ML estimates for materials that may not exist (not calculations)

solid solution of antimony in molybdenum at a temperature of 600 K by ML-DFT (r2SCAN) => free energy change per solute atom on segregation from the bulk to grain boundaries -1.1 eV
solid solution of tellurium in molybdenum at a temperature of 650 K by ML-DFT (r2SCAN) => free energy change per solute atom on segregation from the bulk to grain boundaries -1.3 eV
Bi in Mo at 900 K by ML-DFT (r2SCAN) => free energy change per solute atom on segregation from the bulk to grain boundaries -1.6 eV
solid solution of hafnium in copper at a temperature of 800 K by ML-DFT (r2SCAN) => free energy change per solute atom on segregation from the bulk to grain boundaries -0.8 eV
cadmium in hexagonal close-packed cobalt at 600 K by ML-DFT (r2SCAN) => free energy change per solute atom on segregation from the bulk to grain boundaries -0.6 eV
solid solution of thallium in ruthenium at a temperature of 500 K by ML-DFT (r2SCAN) => free energy change per solute atom on segregation from the bulk to grain boundaries -1.0 eV
C in Ni at 600 K by ML-DFT (r2SCAN) => free energy change per solute atom on segregation from the bulk to grain boundaries -0.8 eV
solid solution of bismuth in rhodium at a temperature of 750 K by ML-DFT (r2SCAN) => free energy change per solute atom on segregation from the bulk to grain boundaries -0.9 eV